These calculated values have been blurred a little, so none is exact.

For the trap level Et − Ev (2+/+) of Hf on Al's site next to Zn on Al's site in alpha-Al2O3 (R-3c), approximate PBE0 yields about 1.1 eV.
Applied to the Ga_Si defect at film site 5 of Si/a-Ti0.50Si0.50 interface sample 1 (coordination environment: 5 Ti, 3 Si), approximate r²SCAN (VASP, unrelaxed) gives the electron Schottky barrier shift ΔφBn as -0.09 eV.
The E_mig for 3D diffusion for C migration by the interstitial mechanism in Ir (Fm-3m, fcc), according to approximate r2SCAN, is about 1.52 eV.
Evaluating the shift in band alignment of silicon with respect to Si0.75Ge0.25 for Sn substituting for Ge or Si at the Si/Si0.75Ge0.25(001) interface (1.66×10¹⁴/cm²) (remark: the alloy is an ordered stand-in) with approximate r2SCAN gives 0.02 eV.
For 1L-hafnium nitride chloride/1L-BiITe (remark: this method failed a lab check: barrier for holes), the ΔEv (BiITe relative to HfNCl) at the approximate r²SCAN+rVV10 with HSE06 band edges level of theory is about 1.56 eV.
For Bi incorporated on Ge or Si sites at the boundary between the Si0.5Ge0.5 layer and the underlying Si(111) (1.95×10¹⁴/cm²) (remark: the alloy is an ordered stand-in), the dopant energy at the interface relative to that in bulk Si0.5Ge0.5 at the approximate HSE06 level of theory is -0.07 eV.
In the case of the MgSe1−xTex (x = 0.125)/magnesium selenide interface grown on MgSe0.9375Te0.0625(001), the ΔEc (MgSe relative to MgSe0.875Te0.125) from approximate HSE06 + SOC is -0.1 eV.
For a complex of an O-for-S substitution and a Ta-for-Mo substitution in molybdenite (molybdenum disulfide) (P63/mmc, no. 194), approximate HSE06 gives the binding energy Eb (> 0 is attractive) for neutral defects as 0.61 eV.
For H as an interstitial at the interface of AlN on GaN(0001) (2.85×10¹⁴ per cm²), approximate HSE06 gives the energy difference, bulk interstitial in AlN minus principal interface site as 0.02 eV.
Approximate HSE06 predicts the binding energy Eb (> 0 is attractive) for neutral defects for a complex of Al on a lattice site and Sb on a lattice site in diamond-cubic germanium (Fd-3m, no. 227) to be about 1.4 eV.
In the approximate HSE06 description of a complex of a Sr-for-Hf substitution and a Sr-for-Hf substitution in monoclinic hafnium oxide (P21/c, no. 14) (remark: the host may rearrange around Sr_Hf–Sr_Hf(0); the host may rearrange around Sr_Hf–Sr_Hf(-2)), the trap level Et − Ev (0/2-) is about 1.57 eV.
Using approximate PBE0, we find that the binding energy Eb (> 0 is attractive) for F(O)⁺ + In(Sn)⁻ → (F(O)-In(Sn))⁰ for a complex of a F-for-O substitution and an In-for-Sn substitution in cassiterite (tin dioxide) is 0.8 eV.
If approximate r²SCAN+rVV10 is used for Pd16S7(110) on a Nb5Ge3(110) substrate, the resulting separation work is about 4.01 J/m^2.
For the segregation energy per defect for a Σ27(115) grain boundary in Cu with O in hole 1, the approximate r²SCAN (Ansatz, on a learned potential's structure, mesh ang: 32) value is about -0.9 eV.
Turning to Ba2Bi2O5(011) grown on rubidium hydride (100), the approximate r²SCAN+rVV10 with HSE06 band edges ΔEc (Ba2Bi2O5 relative to RbH) amounts to -1.17 eV.
For 1L-tin diselenide/1L-antimonene (remark: unreliable, as it has next to no gap), the ΔEc (SnSe2 relative to antimonene) expected from approximate r²SCAN+rVV10 with HSE06 band edges is about -1.08 eV.
The approximate HSE06 data give the migration energy along [0 0 1] for Ru migration by the interstitial mechanism in HfO2 (Pca21, polar orthorhombic, charge +1, unpaired electrons: 1) as about 2.56 eV.
